Learned estimates of DFT results for possibly hypothetical materials (not calculations):

When La₃ScO₆ in Ia3̄ is calculated with ML-r2SCAN, the net moment is 0.00 μB per atom.